{"compound": "Zn4Ge3Ti", "space_group": "C2/m", "method": "ML-r2SCAN meta-GGA", "estimated E_g [eV]": 0.00}